# ML estimates for known or invented materials (not calculations)

We ran ML-BEEF-vdW, on RPBE's structures on a (100)-oriented AsCu surface [P4/nmm, tetragonal] and found that its E_ads of CO (BEEF-vdW) is -0.40 eV.